Estimated by a model fitted to DFT

HfO2 in Pca21, substitutional Ni on the Hf site and Ti substituting for Hf side by side | ML-HSE06 | pair binding energy for a Fermi level at mid-gap: 0.25 eV
zinc-blende ZnS, Al on Zn's site next to interstitial Cr | estimated HSE06 | binding energy of the +2 complex: -0.4 eV
θ-Al2O3, one Se atom in place of a host O atom directly beside Mg on the Al sublattice | ML-HSE06 | charge-conserving binding energy for Mg_Al(-1) + Se_O(0) → Mg_Al–Se_O(-1): 0.09 eV
silicon, Cu atom at an interstitial site beside a C_i interstitial | ML-predicted HSE06 | binding energy (positive if they attract) (C_i(0) + Cu_i(+1) → C_i–Cu_i(+1)): 0.81 eV
hexagonal La2O3, extra, interstitial Co atom beside Nb substituting for La | ML-HSE06 | complex binding energy with E_F at the conduction band's bottom: 0.9 eV
bulk 2H-WSe2, nearest-neighbour pair of S at a site normally held by Se and the N_i defect | estimated HSE06 | binding energy (positive if they attract) (S_Se(0) + N_i(+2) → S_Se–N_i(+2)): 0.17 eV
SiGe, ordered as zinc blende (the real alloy is random), complex of an arsenic atom occupying a germanium site and a V_Si vacancy | ML-HSE06 | binding energy (positive if they attract) (As_Ge(+1) + v_Si(-3) → As_Ge–v_Si(-2)): 1.64 eV
HfZrO4 in Pc, In_Zr-C_i complex, an ordered alloy | ML-predicted HSE06 | reaction energy gain for In_Zr(-1) + C_i(+4) → In_Zr–C_i(+3): 1.19 eV
cubic BN, interstitial Li atom immediately neighbouring a single B vacancy | estimated HSE06 | binding energy with the Fermi level at the conduction band's bottom: 5.18 eV
rock-salt MgO, vacancy on the Mg site paired with a C interstitial | surrogate HSE06 | reaction energy gain for v_Mg(-2) + C_i(0) → v_Mg–C_i(-2): 1.6 eV
wurtzite GaN, P on N's site next to interstitial Na | estimated HSE06 | complex binding energy with E_F at mid-gap: 0.22 eV
rutile GeO2, nearest-neighbour pair of the Cl-on-O substitution and the Be interstitial | surrogate HSE06 | binding energy of the complex formed via Cl_O(+1) + Be_i(+2) → Cl_O–Be_i(+3): -0.69 eV